Values estimated by a neural network for real and hypothetical materials (not calculations):

Ca2FePt3Ge4 [P-4m2] was studied in ML-DFT (r2SCAN), where its real part of the dielectric constant at a wavelength of 633 nm equals -7.1. YAgSn [P63mc] was studied in ML-DFT (r2SCAN), where its real part of the dielectric constant at a wavelength of 633 nm equals 10.0. YCo2Ga [Fm-3m] was studied in ML-DFT (r2SCAN), where its real part of the dielectric constant at a wavelength of 633 nm equals -0.3. Within ML-DFT (r2SCAN), ZrPd2V2 [Pmmn] is found to have a real part of the dielectric constant at a wavelength of 633 nm of 1.1. Ir4PtTe5 [P4/mmm] was studied in ML-DFT (r2SCAN), where its real part of the dielectric constant at a wavelength of 633 nm equals 3.9. Within ML-DFT (r2SCAN), Ca3GaIn12 [P4/mmm] is found to have a real part of the dielectric constant at a wavelength of 633 nm of -32.8. Within ML-DFT (r2SCAN), TiCd3 [P-6m2] is found to have a real part of the dielectric constant at a wavelength of 633 nm of -5.8. Within ML-DFT (r2SCAN), Ta6MgSn [P213] is found to have a real part of the dielectric constant at a wavelength of 633 nm of 0.8. Rb2ZnF [R3m] was studied in ML-DFT (r2SCAN), where its real part of the dielectric constant at a wavelength of 633 nm equals -1.8. Within ML-DFT (r2SCAN), Y3Rh5Al2 [P4/mbm] is found to have a real part of the dielectric constant at a wavelength of 633 nm of -4.1. Pd6GaFe [Cmmm] was studied in ML-DFT (r2SCAN), where its real part of the dielectric constant at a wavelength of 633 nm equals -8.3. Pt6NiPb [P21212] was studied in ML-DFT (r2SCAN), where its real part of the dielectric constant at a wavelength of 633 nm equals -10.4. Within ML-DFT (r2SCAN), LaPtSr [I4mm] is found to have a real part of the dielectric constant at a wavelength of 633 nm of -6.5. Mg2Ga [P2/m] was studied in ML-DFT (r2SCAN), where its real part of the dielectric constant at a wavelength of 633 nm equals -26.3. Within ML-DFT (r2SCAN), TaCrPt2 [P4/mmm] is found to have a real part of the dielectric constant at a wavelength of 633 nm of 10.5. SrNi4In [F-43m] was studied in ML-DFT (r2SCAN), where its real part of the dielectric constant at a wavelength of 633 nm equals -9.8. Within ML-DFT (r2SCAN), Mn10Ge3 [P63/m] is found to have a real part of the dielectric constant at a wavelength of 633 nm of 2.2. Ca3B2Ir8PtAu2 [Cccm] was studied in ML-DFT (r2SCAN), where its real part of the dielectric constant at a wavelength of 633 nm equals -5.0. Within ML-DFT (r2SCAN), YSr5Ga6 [P2/m] is found to have a real part of the dielectric constant at a wavelength of 633 nm of -7.6. BaSrMgZn [P4mm] was studied in ML-DFT (r2SCAN), where its real part of the dielectric constant at a wavelength of 633 nm equals -4.7. Within ML-DFT (r2SCAN), La2Cu15V2 [R-3m] is found to have a real part of the dielectric constant at a wavelength of 633 nm of -8.3. Within ML-r2SCAN+rVV10, Sc5InSe4 [I4/m] is found to have a real part of the dielectric constant at a wavelength of 633 nm of 0.9. Sr3InO [C2/c] was studied in ML-r2SCAN+rVV10, where its real part of the dielectric constant at a wavelength of 633 nm equals -2.0. Within ML-DFT (r2SCAN), CaZr4Zn [C2/m] is found to have a real part of the dielectric constant at a wavelength of 633 nm of -3.0. Within ML-DFT (r2SCAN), Sc4NiRh3 [Pmm2] is found to have a real part of the dielectric constant at a wavelength of 633 nm of -4.3. Within ML-DFT (r2SCAN), Ni2CuGe3 [Cmmm] is found to have a real part of the dielectric constant at a wavelength of 633 nm of -6.5. ZrReSi [P4122] was studied in ML-DFT (r2SCAN), where its real part of the dielectric constant at a wavelength of 633 nm equals 14.2. ZrSnCoZn [Pm-3n] was studied in ML-DFT (r2SCAN), where its real part of the dielectric constant at a wavelength of 633 nm equals 5.8. ScHfZrIr2 [I-4m2] was studied in ML-DFT (r2SCAN), where its real part of the dielectric constant at a wavelength of 633 nm equals 2.7. Within ML-DFT (r2SCAN), Eu3Ti10Ni6Pt6 [C2221] is found to have a real part of the dielectric constant at a wavelength of 633 nm of 3.1. Within ML-DFT (r2SCAN), TbAuAs [P63mc] is found to have a real part of the dielectric constant at a wavelength of 633 nm of 13.4. GaNb9Ge2 [P4/mmm] was studied in ML-DFT (r2SCAN), where its real part of the dielectric constant at a wavelength of 633 nm equals -1.4.